crystal	symmetry	system	functional	remark	result
amorphous (HfO₂)₀.₇₅(Ta₂O₅)₀.₂₁₉(Sc₂O₃)₀.₀₃₁	-	-	ML-r2SCAN+rVV10	a learned potential made the glass	ρ 8.7 g/cc
Cu2Al2Se3S	C2	As on S's site, in the growth that favours it most	ML-r2SCAN with HSE06 band edges	further charges may be stable	ΔHf (EF = E_VBM + Eg/2) 0.6 eV